Approximate values: calculated results with some random noise added.

For a system consisting of the Ca-Ca pair (Ca_Hf–Ca_Hf) in baddeleyite-type HfO2 (remark: the host may rearrange around Ca_Hf–Ca_Hf(0); the host may rearrange around Ca_Hf(0)), the approximate HSE pair binding energy (neutral pair from neutral constituents, isolated defects minus complex) is about 0.23 eV.
With exchange and correlation described by approximate HSE, the pair binding energy (neutral pair from neutral constituents, isolated defects minus complex) for the H-Si pair (H_i–Si_In) in zinc-blende InP (F-43m) is about 0.1 eV.
We report the approximate HSE pair binding energy (neutral pair from neutral constituents, isolated defects minus complex) for the P-As pair (P_Si–As_Si) in zinc-blende SiGe (F-43m, an ordered alloy) (remark: As_Si–P_Si(+1) can rearrange into a lower defect; As_Si–P_Si can rearrange into a lower defect; P_Si(+1) can rearrange into a lower defect) as about -0.5 eV.
Method: approximate HSE; property: pair binding energy (neutral pair from neutral constituents, isolated defects minus complex); structure: the vacancy-Al pair (V_Si–Al_Si) in 3C-SiC (remark: Al_Si–v_Si(0) can rearrange into a lower defect; Al_Si–v_Si can rearrange into a lower defect; Al_Si(0) may not be converged; v_Si can rearrange into a lower defect); value: 0.70 eV.
Approximate HSE predicts the pair binding energy (neutral pair from neutral constituents, isolated defects minus complex) for the Sc-F pair (Sc_Si–F_C) in 4H-SiC (P63mc) to be about 4.40 eV.
According to approximate HSE, the pair binding energy (neutral pair from neutral constituents, isolated defects minus complex) for the Cu-Ca pair (Cu_i–Ca_Hf) in baddeleyite-type HfO2 (remark: the host may rearrange around Ca_Hf(0)) equals about 6.1 eV.
In approximate HSE, the pair binding energy (neutral pair from neutral constituents, isolated defects minus complex) associated with the H-F pair (H_i–F_O) in cubic Sc2O3 (Ia-3) is about 4.0 eV.
When In on Si's site next to S on Si's site in diamond cubic Si (Fd-3m) is treated with approximate HSE, the pair binding energy (neutral pair from neutral constituents, isolated defects minus complex) is about 1.87 eV.
The approximate HSE number for the pair binding energy (neutral pair from neutral constituents, isolated defects minus complex) of the Mg-Mg pair (Mg_Hf–Mg_Hf) in HfZrO4 (Pc, an ordered alloy) (remark: the host may rearrange around Mg_Hf–Mg_Hf(0); the host may rearrange around Mg_Hf(0)) is about 2.07 eV.
In approximate HSE, the pair binding energy (neutral pair from neutral constituents, isolated defects minus complex) associated with C on N's site next to O on N's site in β-Si3N4 (P63/m) (remark: the host may rearrange around O_N(0)) is about 2.75 eV.
The predicted pair binding energy (neutral pair from neutral constituents, isolated defects minus complex) for B on Ge's site next to B on Ge's site in zinc-blende SiGe (F-43m, an ordered alloy), using approximate HSE, is -0.1 eV.
Approximate HSE predicts the pair binding energy (neutral pair from neutral constituents, isolated defects minus complex) for Ga on As's site next to Se on As's site in zinc-blende GaAs (F-43m) to be 1.30 eV.
Checked the approximate HSE pair binding energy (neutral pair from neutral constituents, isolated defects minus complex) for the Ca-Al pair (Ca_Hf–Al_Hf) in monoclinic HfO2 (remark: the host may rearrange around Al_Hf–Ca_Hf(0); the host may rearrange around Ca_Hf(0)) and got about 0.58 eV.
With the approximate HSE functional, the pair binding energy (neutral pair from neutral constituents, isolated defects minus complex) for the Zn-F pair (Zn_Al–F_O) in α-Al2O3 (R-3c) works out to 8.16 eV.
The pair binding energy (neutral pair from neutral constituents, isolated defects minus complex) for the F-Cd pair (F_N–Cd_Ga) in wurtzite GaN (P63mc), according to approximate HSE, is about 2.75 eV.
Question: For the Zn-Si pair (Zn_In–Si_In) in zinc-blende InP, what is the pair binding energy (neutral pair from neutral constituents, isolated defects minus complex) in approximate HSE? Answer: 1.89 eV.
For Al on Hf's site next to N on O's site in monoclinic HfO2 (P21/c), approximate HSE gives the pair binding energy (neutral pair from neutral constituents, isolated defects minus complex) as 2.61 eV.
